ML estimates for possibly hypothetical materials

[ML-r²SCAN+rVV10 with HSE06 band edges] rock-salt NaI(100) on a rhombohedral MoS2(0001) substrate: valence offset (film less substrate) = -0.42 eV
[ML-r²SCAN+rVV10 with HSE06 band edges] rhombohedral NaTmS2(10-14) on a cubic Y3Al5O12(100) substrate (remark: 4f levels left out): valence offset (film less substrate) = 2.12 eV
[ML-r²SCAN+rVV10 with HSE06 band edges] Fm-3m KF(100) on Pnma LaBO3(100), fit 2: valence offset (film less substrate) = -2.34 eV
[ML-r²SCAN+rVV10 with HSE06 band edges] tetragonal BaTiO3(100) on a tetragonal Si3Ge(210) [diamond structure (310)] substrate: valence offset (film less substrate) = -2.74 eV